According to ML-r²SCAN, the (11-20) surface of AgFeO2 [R-3m] (from the bulk band edges) has a VBM depth below vacuum of 5.14 eV. According to ML-HSE06, the (100) facet of SiO2 [P42/mnm, No. 136] (from the bulk band edges) has a VBM depth below vacuum of 10.11 eV. According to ML-HSE06, the (010) facet of Y2Co(SeO4)2(WO3)2 [P-1, No. 2] (from the bulk band edges) has a VBM depth below vacuum of 7.33 eV. At the ML-r2SCAN+rVV10 level, the (01-12) facet of Rb3TlNd4Te8 [R-3m, No. 166] (from the bulk band edges) (remark: 4f levels left out) shows a VBM depth below vacuum of 4.47 eV. According to ML-HSE06, the (111) facet of Ba(N3)2 [Fddd, No. 70] (from the bulk band edges) has a VBM depth below vacuum of 6.91 eV. At the ML-HSE06 level, the (110) facet of Rb2SeCl6 [Fm-3m, No. 225] (from the bulk band edges) shows a VBM depth below vacuum of 7.32 eV. At the ML-r2SCAN+U level, the (100) facet of Ba5Co5O14 [C2, No. 5] (from the bulk band edges) shows a VBM depth below vacuum of 4.48 eV. According to ML-r²SCAN, the (211) facet of Ca3SnTe4 [Pm-3m, No. 221] (from the bulk band edges) has a VBM depth below vacuum of 3.82 eV. At the ML-r²SCAN level, the (10-1) facet of monoclinic YO(OH) (from the bulk band edges) shows a VBM depth below vacuum of 5.67 eV. According to ML-r²SCAN, the (120) facet of K2RbCu6Ag3S6 [Pna21, No. 33] (from the bulk band edges) has a VBM depth below vacuum of 4.27 eV. According to ML-r²SCAN, the (10-11) facet of Ca6Si5Sb2O19 [R3, No. 146] (from the bulk band edges) has a VBM depth below vacuum of 5.83 eV. According to ML-r2SCAN+rVV10, the (110) surface of NpSeBr [Pmmn] (from the bulk band edges) has a VBM depth below vacuum of 5.45 eV. According to ML-r²SCAN, the (001) facet of La5Ge3N9 [Cmce, No. 64] (from the bulk band edges) has a VBM depth below vacuum of 4.48 eV. According to ML-r2SCAN+rVV10, the (100) facet of BiSbS3 [P21/m, No. 11] (from the bulk band edges) has a VBM depth below vacuum of 5.58 eV. At the ML-r²SCAN level, the (101) surface of Cd5Al6O14 [P21/c] (from the bulk band edges) shows a VBM depth below vacuum of 6.77 eV. At the ML-HSE06 level, the (10-10) surface of Rb3SrNp2O9 [P3m1] (from the bulk band edges) shows a VBM depth below vacuum of 5.19 eV. According to ML-r2SCAN+rVV10, the (10-10) facet of Fr3Zr2Br9 [P63/mmc, No. 194] (from the bulk band edges) has a VBM depth below vacuum of 3.45 eV. According to ML-HSE06, the (10-10) facet of SrNiO3 [P-3c1, No. 165] (from the bulk band edges) has a VBM depth below vacuum of 5.38 eV. According to ML-HSE06, the (101) facet of GdAsO4 [I41/amd, No. 141] (from the bulk band edges) has a VBM depth below vacuum of 6.77 eV. At the ML-HSE06 level, the (211) facet of Fe6TeO12 [F-43m, No. 216] (from the bulk band edges) shows a VBM depth below vacuum of 7.91 eV. According to ML-HSE06, the (001) facet of Ca4N2S [Cmcm, No. 63] (from the bulk band edges) has a VBM depth below vacuum of 2.69 eV. At the ML-HSE06 level, the (010) facet of C7H3AgN2O6 [P21/c, No. 14] (from the bulk band edges) shows a VBM depth below vacuum of 6.92 eV. At the ML-HSE06 level, the (111) facet of PbHfO4 [P21212, No. 18] (from the bulk band edges) shows a VBM depth below vacuum of 8.05 eV. According to ML-HSE06, the (11-26) facet of FeGaF6 [R-3, No. 148] (from the bulk band edges) has a VBM depth below vacuum of 12.06 eV. According to ML-HSE06, the (001) facet of Ba2MnTeO6 [I4/m, No. 87] (from the bulk band edges) has a VBM depth below vacuum of 3.27 eV. At the ML-HSE06 level, the (100) facet of CsNH2 [P21/m, No. 11] (from the bulk band edges) shows a VBM depth below vacuum of 3.64 eV. According to ML-r2SCAN+rVV10, the (10-10) facet of AcBr3 [P63/m, No. 176] (from the bulk band edges) has a VBM depth below vacuum of 7.53 eV. At the ML-HSE06 level, the (001) surface of Mg2(O2)F2 [C2/m] (from the bulk band edges) shows a VBM depth below vacuum of 7.53 eV. At the ML-HSE06 level, the (001) facet of C12H6O2Br4 [C2, No. 5] (from the bulk band edges) shows a VBM depth below vacuum of 6.11 eV. At the ML-r²SCAN level, the (10-11) facet of K15Y9Np3GaS27 [P3121, No. 152] (from the bulk band edges) shows a VBM depth below vacuum of 3.52 eV. At the ML-HSE06 level, the (111) surface of MgAgF3 [P21/c] (from the bulk band edges) shows a VBM depth below vacuum of 7.71 eV. According to ML-HSE06, the (001) surface of C12H10Dy2O16 [P-1] (from the bulk band edges) (remark: 4f levels left out) has a VBM depth below vacuum of 7.59 eV.